Neural-network predictions for real and hypothetical materials (not calculations)

According to ML-r2SCAN meta-GGA, Zn<sub>2</sub>Ga<sub>4</sub>Co<sub>3</sub>As<sub>2</sub>Pd<sub>10</sub> (P4/mmm) has an electron-phonon resistivity at 300 K of 22.8 micro-ohm cm.
According to ML-DFT (PBEsol), BaRh<sub>2</sub>GaAs (I4mm) has an electron-phonon resistivity at 300 K of 24.3 micro-ohm cm.
According to ML-PBEsol with spin–orbit coupling, Mg<sub>3</sub>BN (P-3m1) has an electron-phonon resistivity at 300 K of 11.3 micro-ohm cm.
At the ML-r2SCAN meta-GGA level, Mo4ReSi3 (I4/mcm) shows an electron-phonon resistivity at 300 K of 84 micro-ohm cm.